crystal  symmetry  method  static relative permittivity
tetragonal Al₂GeN₄Zn  I-4, no. 82  ML-r²SCAN  8.9
orthorhombic F₇NaSc₂  Cmmm, no. 65  ML-r²SCAN  9.1
orthorhombic AlIn₂N₃  Cmc2₁, no. 36  ML-r²SCAN  10.9
monoclinic As₂CaO₆  C2/c, no. 15  ML-r²SCAN  7.5
tetragonal Ca₃CdO₈Pt₂  I-4m2, no. 119  ML-r²SCAN  13.0
SiGeCO6  Imm2  ML-r2SCAN and HSE06  4.53
rhombohedral NiO₇Rb₂Ti₃  R3, no. 146  ML-r2SCAN+U, with HSE06's ε∞  18.2
tetragonal BiLaO₂Se  I4mm, no. 107  ML-r²SCAN  84
monoclinic O₄OsSc  P2/c, no. 13  ML-PBE0  21.6
monoclinic BiF₁₁Ge₂Zn  Cc, no. 9  ML-r2SCAN and HSE06  10.0
monoclinic praseodymium(III) oxide (Pr₂O₃)  C2/m, no. 12  ML-r²SCAN  24.9
monoclinic GaI₈Nb  C2/m, no. 12  ML-r2SCAN+U+rVV10 and HSE06  8.5
TiPb4O10  P-1  ML-r²SCAN  33.3
trigonal Mg₅N₄Sr  P-3m1, no. 164  ML-r²SCAN  17.9
Ni4IrPdPt2O12  I-4  ML-r2SCAN+U and HSE06  13.0
BP  P42/mnm  ML-r2SCAN and r2SCAN+rVV10  9.1